Estimates, from a fitted model

For each compound: ML-estimated band gap [eV]; ML-estimated static dielectric constant
Ca$_{0.12}$Zn$_{0.88}$O, 3.38, 9
Na2Cd(SiSe3)2, 2.69, 9
Rb5Mn3PSe7, 2.01, 8
Li$_{0.5}$GePb$_{1.75}$S$_{3.92}$Se$_{0.08}$, 1.99, 36
Ag$_3$PdSe$_2$SCl$_7$, 1.85, 7.8
Co0.05Fe0.95Se2, 0.89, 23
Cu0.9Cd0.1Cl2, 2.20, 5.8
EuDy$_3$Mn$_2$Sb$_2$As$_3$, 0.32, 19
SrLa$_2$Te$_5$O$_{14}$, 3.83, 17
CsIn$_3$Se$_5$, 2.16, 11
HfS$_{0.74}$Se$_{1.26}$, 1.44, 30
BaY$_2$Se$_4$ (space group #62), 2.31, 14
K$_4$CoW$_4$O$_{15}$, 2.76, 10
Na2.96K0.04Sb, 1.12, 12
ErP$_2$SbO$_8$, 4.81, 11
YAg$_3$Se$_3$, 1.11, 16